1. BiTiS₂ (space group P2/c): ML-r2SCAN plasma frequency 4.65 eV
2. Fe2Ru2PtW2 (space group I4/mmm): ML-r2SCAN plasma frequency 4.18 eV
3. Ba₄Sb₂N (space group I4/mmm): ML-r²SCAN+rVV10 plasma frequency 1.97 eV
4. Ca₄In₄AgPd₂ (space group P-3m1): ML-r2SCAN plasma frequency 3.75 eV
5. Ba3PdAu3 (space group Imm2): ML-r2SCAN plasma frequency 3.08 eV
6. SrO₄Mg₈ (space group I4/mmm): ML-r2SCAN plasma frequency 3.85 eV
7. ordered Cs₀.₅K₀.₅EuO₂ (space group P3m1): ML-r2SCAN plasma frequency 0.47 eV
8. Pr₄PdPt₂ (space group C2/m): ML-r2SCAN plasma frequency 2.98 eV